Surrogate-model predictions for possibly hypothetical materials (not simulated directly):

## AsSc$_5$Te$_6$ in C222
ML-r²SCAN+rVV10 results
estimated band gap E$_g$: 0.0 eV